Surrogate-model predictions

YSi$_{2}$ (10$\bar{1}$1) [P6/mmm] with a NiS (11$\bar{2}$0) [R3m] overlayer by surrogate r2SCAN+rVV10 -> work of separation 1.96 J/m²
InF$_{3}$ (11$\bar{2}$0) [R$\bar{3}$c] with a LaOBr (001) [P4/nmm] overlayer by surrogate r2SCAN+rVV10 -> work of separation 0.79 J/m²
Im-3m W(110) on Pnma NiGe(001) by surrogate r2SCAN+rVV10 -> work of separation 3.73 J/m²
Au (100) [Fm$\bar{3}$m] with a Sb$_{2}$Te (0001) [P$\bar{3}$m1] overlayer by surrogate r2SCAN+rVV10 -> work of separation 1.24 J/m²
Pd$_{7}$Se$_{2}$ (100) [P2$_{1}$/c] with an YIr$_{2}$ (111) [Fd$\bar{3}$m] overlayer by surrogate r2SCAN+rVV10 -> work of separation 3.95 J/m²
Pmmn Ag3Sn(100) on Pnma CaH2(011) by surrogate r2SCAN+rVV10 (remark: this method failed a lab check: work of separation) -> work of separation 0.84 J/m²
Li$_{3}$Sb (100) [Fm$\bar{3}$m] with a TmAu (110) [Pm$\bar{3}$m] overlayer by surrogate r2SCAN+rVV10 (remark: this method failed a lab check: work of separation) -> work of separation 1.28 J/m²
Nb$_{6}$C$_{5}$ (11$\bar{1}$) [C2/m] with a Sn (110) [I4$_{1}$/amd] overlayer by surrogate r2SCAN+rVV10 -> work of separation 2.6 J/m²
Pr$_{2}$O$_{2}$Se (0001) [P$\bar{3}$m1] with a Ti$_{2}$AlC (0001) [P6$_{3}$/mmc] overlayer by surrogate r2SCAN+rVV10 (remark: this method failed a lab check: work of separation) -> work of separation 2.27 J/m²
Lu$_{2}$Si$_{2}$O$_{7}$ (110) [C2/m] with a Pd$_{20}$Te$_{7}$ (11$\bar{2}$0) [R$\bar{3}$] overlayer by surrogate r2SCAN+rVV10 (remark: this method failed a lab check: work of separation) -> work of separation 0.78 J/m²
Hf (10$\bar{1}$0) [P6$_{3}$/mmc] with a Sn (101) [I4$_{1}$/amd] overlayer by surrogate r2SCAN+rVV10 -> work of separation 2.89 J/m²
Fd-3m PrPt2(100) on Fd-3m YRh2(100) by surrogate r2SCAN+rVV10 -> work of separation 4.39 J/m²
AlP (110) [F$\bar{4}$3m] with a NbAs$_{2}$ (001) [C2/m] overlayer by surrogate r2SCAN+rVV10 (remark: this method failed a lab check: work of separation) -> work of separation 1.8 J/m²
Fm-3m InTe(111) on P63/mmc BaAgP(0001) by surrogate r2SCAN+rVV10 (remark: this method failed a lab check: work of separation) -> work of separation 0.92 J/m²
Ta (110) deposited on SrMoO$_{4}$ (112) (scheelite type) by surrogate r2SCAN+rVV10 (remark: this method failed a lab check: a work of adhesion's change between two substrates) -> work of separation 1.9 J/m²
Cmcm FeAl6(100) on Fm-3m Ni(111) by surrogate r2SCAN+rVV10 -> work of separation 3.72 J/m²
RbTbS$_{2}$ (10$\bar{1}$4) [R$\bar{3}$m] with a TiN (100) [Fm$\bar{3}$m] overlayer by surrogate r2SCAN+rVV10 (remark: this method failed a lab check: work of separation) -> work of separation 0.69 J/m²
Ba (110) deposited on Nb$_{2}$C (01$\bar{1}$2) (anti-CdI2 type) by surrogate r2SCAN+rVV10 (remark: this method has passed no lab check, and failed one on pairs that react) -> work of separation 1.65 J/m²
MoS$_{2}$ (0001) [P6$_{3}$/mmc] with a LaMg$_{3}$ (110) [Fm$\bar{3}$m] overlayer by surrogate r2SCAN+rVV10 (remark: this method failed a lab check: work of separation) -> work of separation 1.01 J/m²
ThS$_{2}$ (001) [Pnma] with a RuAl (111) [Pm$\bar{3}$m] overlayer by surrogate r2SCAN+rVV10 (remark: this method failed a lab check: work of separation) -> work of separation 2.84 J/m²
KErS$_{2}$ (10$\bar{1}$1) [R$\bar{3}$m] with a V (100) [Im$\bar{3}$m] overlayer by surrogate r2SCAN+rVV10 (remark: this method failed a lab check: work of separation) -> work of separation 1.33 J/m²
Ni$_{2}$Ge (100) [Pnma] with an Y$_{2}$C (10$\bar{1}$4) [R$\bar{3}$m] overlayer by surrogate r2SCAN+rVV10 -> work of separation 3.13 J/m²
RbF (100) [Fm$\bar{3}$m] with a Co$_{2}$MnGa (110) [Fm$\bar{3}$m] overlayer by surrogate r2SCAN+rVV10 (remark: this method failed a lab check: work of separation) -> work of separation 0.5 J/m²
Cu (110) [Fm$\bar{3}$m] with a ScNi$_{2}$ (111) [Fd$\bar{3}$m] overlayer by surrogate r2SCAN+rVV10 -> work of separation 3.5 J/m²
LuMg (110) [Pm$\bar{3}$m] with a NdCd (100) [Pm$\bar{3}$m] overlayer by surrogate r2SCAN+rVV10 -> work of separation 2.01 J/m²
Al (111) deposited on GeO$_{2}$ (101) (rutile structure) by surrogate r2SCAN+rVV10 (remark: this method failed a lab check: a work of adhesion's change between two substrates) -> work of separation 2.35 J/m²
BiVO$_{4}$ (110) [C2/c] with a Ti$_{2}$GaC (0001) [P6$_{3}$/mmc] overlayer by surrogate r2SCAN+rVV10 (remark: this method failed a lab check: work of separation) -> work of separation 3.76 J/m²
C (111) [Fd$\bar{3}$m] with a ZnS (111)A [F$\bar{4}$3m] overlayer by surrogate r2SCAN+rVV10 -> work of separation 2 J/m²
Ca (001) deposited on ZrC (110) (rock salt type) by surrogate r2SCAN+rVV10 (remark: this method has passed no lab check, and failed one on pairs that react) -> work of separation 2.73 J/m²
Cu$_{2}$ZnSnSe$_{4}$ (100) [I$\bar{4}$] with a TiAl (101) [P4/mmm] overlayer by surrogate r2SCAN+rVV10 (remark: this method failed a lab check: work of separation) -> work of separation 2.12 J/m²
Hf (0001) deposited on LiTaO$_{3}$ (11$\bar{2}$0) (lithium niobate type) by surrogate r2SCAN+rVV10 (remark: this method failed a lab check: a work of adhesion's change between two substrates) -> work of separation 2.67 J/m²
ZrRu (100) [Pm$\bar{3}$m] with a CoSn (10$\bar{1}$0) [P6/mmm] overlayer by surrogate r2SCAN+rVV10 -> work of separation 3.82 J/m²